Estimates for ideal, clean interfaces

Within estimated r²SCAN+rVV10, P63/mmc Dy(0001) on P63mc Ru7B3(0001) is found to have an ideal work of separation (W_sep) of 4.66 J m-2.

the rhombohedral PtCoO2(0001)/monoclinic MoTe2(001) interface was studied in estimated r²SCAN+rVV10, where its ideal work of separation (W_sep) equals 2.6 J m-2.

Within estimated r²SCAN+rVV10, the cubic K2O(110)/cubic RbAu(110) interface is found to have an ideal work of separation (W_sep) of 0.46 J m-2.

the Ca(001)–V-terminated VB2(0001) interface was studied in estimated r²SCAN+rVV10 (remark: this method has passed no lab check, and failed one on pairs that react), where its separation work equals 1.95 J m-2.

Within estimated r²SCAN+rVV10, the tetragonal TiH2(101)/hexagonal Er(10-11) interface is found to have an ideal work of separation (W_sep) of 2.25 J m-2.

Within estimated r²SCAN+rVV10, the CuZn(110)–MgF2(101) interface (remark: this method failed a lab check: a work of adhesion's change between two substrates) is found to have a separation work of 0.41 J m-2.

Within estimated r²SCAN+rVV10, the Bi(0001)–Hf-terminated HfB2(0001) interface (remark: this method has passed no lab check, and failed one on pairs that react) is found to have a separation work of 1.68 J m-2.

the hexagonal Ru(10-10)/tetragonal RuO2(100) interface was studied in estimated r²SCAN+rVV10, where its ideal work of separation (W_sep) equals 3.13 J m-2.

Within estimated r²SCAN+rVV10, the cubic LaTe(100)/cubic ThRh3(100) interface is found to have an ideal work of separation (W_sep) of 3 J m-2.

the monoclinic XeF3(11-1)/trigonal BeF2(10-11) interface was studied in estimated r²SCAN+rVV10, where its ideal work of separation (W_sep) equals 0.57 J m-2.

Within estimated r²SCAN+rVV10, the cubic Cs(110)/tetragonal CaMoO4(001) interface (remark: this method failed a lab check: work of separation) is found to have an ideal work of separation (W_sep) of 0.65 J m-2.

Within estimated r²SCAN+rVV10, the Pd(111)–Sr-terminated SrSnO3(010) interface (remark: this method failed a lab check: a work of adhesion's change between two substrates) is found to have a separation work of 1.03 J m-2.

Within estimated r²SCAN+rVV10, the cubic NdPt2(100)/hexagonal Ti5Si3(0001) interface is found to have an ideal work of separation (W_sep) of 3.94 J m-2.

P4/mmm FePd(001) on Fm-3m Al(111) was studied in estimated r²SCAN+rVV10, where its ideal work of separation (W_sep) equals 3.66 J m-2.

Within estimated r²SCAN+rVV10, the tetragonal ZrAl3(101)/hexagonal Li3As(10-10) interface (remark: this method failed a lab check: work of separation) is found to have an ideal work of separation (W_sep) of 1.19 J m-2.

Fm-3m Co(110) on P6/mmm LaCu2(10-11) was studied in estimated r²SCAN+rVV10, where its ideal work of separation (W_sep) equals 3.06 J m-2.